Estimates, from a fitted model

Columns: ML-estimated bulk modulus B [GPa]; ML-estimated Young's modulus [GPa]; ML-estimated formation enthalpy [eV atom⁻¹]; ML-estimated mean atomic volume [Å^3]
Mn0.9Mg0.1: 102, 164, -0.02, 13.32
CaMnGe2Se6: 38.3, 44.3, -0.82, 25.2
CeYO3: 141, 168, -3.89, 15.00
Fe(BrO3)3: 33.0, 44.8, -0.25, 14.77
Nd2H2Si (space group P-3m1): 72, 113, -0.77, 18.24
ZnN2: 80, 99, 0.12, 12.82
HfTe0.0388C0.9312: 232, 410, -1.08, 13.04
Cs2Fe2Se3: 19.0, 25.0, -0.92, 31.3
SiCr2: 170, 302, -0.28, 12.05
Sr2Mg(CO3)3: 75, 90, -2.47, 11.81
KRhO4: 28.7, 36.8, -0.91, 15.86
Hg0.9Mn0.1Te (space group F-43m): 42.3, 36.4, -0.20, 32.4
K3Y2Zn4C7N15: 52, 55, -0.49, 15.41
KCaAsO4 (space group Pnma): 56, 77, -2.41, 15.13
Y2W3H2Se2O17: 79, 82, -2.13, 12.60
Ba2Ti2Fe2Sb4O: 57, 81, -1.05, 23.4